{"formula": "a-Al2O3 with an AgTa overlayer", "xc": "ML-r²SCAN", "remark": "a learned potential made the glass; this method failed a lab check", "gate electrode EWF [eV]": 3.9}
{"formula": "crystalline AuV on amorphous ZrO2 with 7 O/nm² between them", "xc": "ML-r²SCAN", "remark": "a learned potential made the glass; this method failed a lab check", "gate electrode EWF [eV]": 4.6}
{"formula": "Nb3Lu on amorphous HfSiO4", "xc": "ML-r²SCAN", "remark": "a learned potential made the glass; this method failed a lab check", "gate electrode EWF [eV]": 3.8}
{"formula": "Tc3Y on amorphous Al2O3", "xc": "ML-r²SCAN", "remark": "a learned potential made the glass; this method failed a lab check", "gate electrode EWF [eV]": 3.5}
{"formula": "a-HfO2 with a NiY overlayer", "xc": "ML-r²SCAN", "remark": "a learned potential made the glass; this method failed a lab check", "gate electrode EWF [eV]": 3.3}
{"formula": "crystalline Pd on amorphous Al2O3", "xc": "ML-r²SCAN", "remark": "a learned potential made the glass; this method failed a lab check", "gate electrode EWF [eV]": 5.3}
{"formula": "largely disordered HfPt on amorphous HfO2 with 2 O/nm² between them", "xc": "ML-r²SCAN", "remark": "a learned potential made the glass; this method failed a lab check", "gate electrode EWF [eV]": 3.7}
{"formula": "a-Al2O3 with a crystalline TaTc overlayer, with 7 interfacial O atoms per nm²", "xc": "ML-r²SCAN", "remark": "a learned potential made the glass; this method failed a lab check", "gate electrode EWF [eV]": 4.6}
{"formula": "a-HfSiO4 with a crystalline Zr3NbN4 overlayer, with 2 interfacial O atoms per nm²", "xc": "ML-r²SCAN", "remark": "a learned potential made the glass; this method failed a lab check", "gate electrode EWF [eV]": 4.3}
{"formula": "a-HfSiO4 with a crystalline Nb3W overlayer", "xc": "ML-r²SCAN", "remark": "a learned potential made the glass; this method failed a lab check", "gate electrode EWF [eV]": 4.1}
{"formula": "a-ZrO2 with a crystalline Tl3MoN4 overlayer", "xc": "ML-r²SCAN", "remark": "a learned potential made the glass; this method failed a lab check", "gate electrode EWF [eV]": 4.1}
{"formula": "a-Al2O3 with a V3La overlayer, with 2 interfacial O atoms per nm²", "xc": "ML-r²SCAN", "remark": "a learned potential made the glass; this method failed a lab check", "gate electrode EWF [eV]": 3.3}